These calculated values have been blurred a little, so none is exact

* α-quartz silica [No. 154], defect pair of a gallium dopant on a silicon site and a carbon dopant on an oxygen site: approximate DFT-HSE06 (remark: C_O–Ga_Si(+1) has rearranged away from the named sites; C_O–Ga_Si can rearrange into a lower defect) (+/0) defect level above the top of the valence band 4.3 eV
* monoclinic hafnium oxide [No. 14], fluorine dopant on an oxygen site: approximate DFT-HSE06 (+/0) defect level above the top of the valence band 5.71 eV
* HZO [No. 7], defect pair of an oxygen self-interstitial and a tungsten dopant on a hafnium site, alloy in an ordered configuration: approximate DFT-HSE06 (remark: W_Hf–O_i(-5) may not be converged; some electrons of W_Hf–O_i(-5) may be the host's own) (2-/5-) defect level above the top of the valence band 5.33 eV
* 4H-silicon carbide, defect pair of oxygen at an interstitial site and a carbon-on-silicon antisite: approximate DFT-HSE06 (remark: C_Si–O_i(+3) can rearrange into a lower defect; the host may rearrange around C_Si–O_i(+3); C_Si–O_i(+1) can rearrange into a lower defect; C_Si–O_i can rearrange into a lower defect) (3+/+) defect level above the top of the valence band 0.35 eV
* magnesium oxide [No. 225], defect pair of an oxygen-site vacancy and a gallium dopant on a magnesium site: approximate DFT-HSE06 acceptor ionization energy (0/-) 5.51 eV
* α-alumina, defect pair of a magnesium dopant on an aluminum site and a gallium dopant on an aluminum site: approximate DFT-HSE06 (remark: some electrons of Ga_Al–Mg_Al(-3) may be the host's own) (-/3-) defect level above the top of the valence band 7.94 eV
* alpha-gallium nitride, defect pair of a zinc dopant on a gallium site and a carbon dopant on a gallium site: approximate DFT-HSE06 (+/0) defect level above the top of the valence band 1.43 eV
* c-silicon, defect pair of substitutional boron and substitutional gold: approximate DFT-HSE06 acceptor ionization energy (0/-) 1.18 eV
* tetragonal rutile tin dioxide, defect pair of a niobium dopant on a tin site and an aluminum dopant on a tin site: approximate DFT-HSE06 (+/0) defect level above the top of the valence band 0.31 eV
* β-gallium oxide [No. 12], defect pair of an indium dopant on a gallium site and a beryllium dopant on a gallium site: approximate DFT-HSE06 (+/0) defect level above the top of the valence band 0.93 eV